Machine-learning estimates, not calculations

Crystal; Method; Remark; Interfacial work of separation [J/m2]
monoclinic Cu2GeS3(010) on cubic Sc4C3(110); ML-r2SCAN+rVV10; -; 2.8
hexagonal VB2(10-12) on rhombohedral KLaS2(10-14); ML-r2SCAN+rVV10; this method failed a lab check: work of separation; 1.5
Im-3m Fe(100) on Cmcm TaB(010); ML-r2SCAN+rVV10; -; 4.9
rhombohedral RbDyS2(10-14) on orthorhombic PbO(100); ML-r2SCAN+rVV10; -; 0.4
cubic ErSb(100) on tetragonal AgAlSe2(101); ML-r2SCAN+rVV10; this method failed a lab check: work of separation; 0.8
Nb(110)–Al-terminated AlB2(0001) (aluminium diboride structure) interface; ML-r2SCAN+rVV10; this method has passed no lab check, and failed one on pairs that react; 4.1
hexagonal WB2(0001) on hexagonal CdS(0001)A; ML-r2SCAN+rVV10; this method failed a lab check: work of separation; 3.4
bcc K(110) on CrB-type TaB(001); ML-r2SCAN+rVV10; -; 1
hexagonal Mg(10-10) on orthorhombic ScGe(111); ML-r2SCAN+rVV10; -; 1.4
hexagonal Nd(0001) on SiC(100) (F-43m); ML-r2SCAN+rVV10; this method failed a lab check: work of separation; 4.2
cubic MgPd(111) on CaCu5-type YCo5(10-10); ML-r2SCAN+rVV10; -; 3.2
tetragonal Ta2B(101) on tetragonal YSi2(103); ML-r2SCAN+rVV10; -; 3.9
tetragonal MoSi2(001) on hexagonal Mg(10-11); ML-r2SCAN+rVV10; -; 2
trigonal Co2AlSi2(11-20) on orthorhombic Y4C5(010); ML-r2SCAN+rVV10; -; 2.6
hexagonal ZrB2(0001) on hexagonal NbAu2(11-20); ML-r2SCAN+rVV10; -; 4.6
monoclinic Ni3Sn4(001) on AlB2-type ThNi2(0001); ML-r2SCAN+rVV10; -; 3.3
Al3Sc(111) on PtSi(210) (MnP structure); ML-r2SCAN+rVV10; this method has passed no lab check, and failed one on pairs that react; 2.5
orthorhombic ScSi(111) on cubic MgAg(100); ML-r2SCAN+rVV10; -; 1.9
Cmcm NiB(010) on Pm-3m PrHg(110); ML-r2SCAN+rVV10; -; 2.4
cubic LiZn(111) on rhombohedral Sb(0001); ML-r2SCAN+rVV10; -; 1.1
hexagonal Mg(10-10) on orthorhombic Pd7Se4(110); ML-r2SCAN+rVV10; -; 2.7
hexagonal V2AlC(0001) on tetragonal TaMoN(001); ML-r2SCAN+rVV10; -; 3.2
bcc V(110) on cubic KCl(100); ML-r2SCAN+rVV10; this method failed a lab check: work of separation; 0.4
hexagonal Hf(0001) on cubic MgAg(110); ML-r2SCAN+rVV10; -; 2.7